Learned estimates of DFT results (not calculations):

| Compound | Space group | Case | Theory | Remark | Result |
|---|---|---|---|---|---|
| SrScO(BO3) | C2/m | - | ML-DFT (r2SCAN) | - | mean electron effective mass 2.26 electron masses |
| CdS(10-10) (P6_3mc) with a NbIr3(110) (Pm-3m) overlayer | - | - | ML-r²SCAN+rVV10 with HSE06 band edges | this method failed a lab check | electron barrier 0.32 eV |
| orthorhombic AlSBr | Pmn2_1 | (010) slab | ML-r²SCAN+rVV10 | - | ionization potential 7.27 eV |
| Pt(001) on YAlO3(100) (orthorhombic perovskite structure) | - | - | ML-r²SCAN+rVV10 with HSE06 band edges | - | electron barrier 4.04 eV |
| Ir(100)–ML GeS interface | - | - | ML-r²SCAN+rVV10 with HSE06 band edges | this method failed a lab check | electron barrier 0.86 eV |
| tetragonal Al2Rh2Sn | P4/mbm | (100) slab | ML-DFT (r2SCAN) | - | surface energy 1.24 J/m² |
| amorphous Zn41Sn31Al28 oxide | - | - | ML-r²SCAN+rVV10 | a learned potential made the glass | Young's modulus 122 GPa |
| rhombohedral Ti3Mn5Nb9Zn7Ga7Au7 | R-3m | - | ML-DFT (r2SCAN) | - | formation energy -0.29 eV per atom |
| monolayer phosphorene on HfN(100) | - | - | ML-r²SCAN+rVV10 | - | unrelaxed work of separation 1.82 J/m² |
| a-Ge25Si17Te20Se38 (at.%) | - | - | ML-r²SCAN+D3 | a learned potential made the glass | formation energy -0.15 eV/atom |
| Ni2Ge(001) (Pnma) on a BaAg5(11-21) (P6/mmm) substrate | - | - | ML-r²SCAN+rVV10 | this method failed a lab check | work of separation 2.38 J/m² |
| rhombohedral AgZnTiNbO6 | R3 | (11-20) slab | ML-DFT (r2SCAN) | - | surface energy 1.04 J/m² |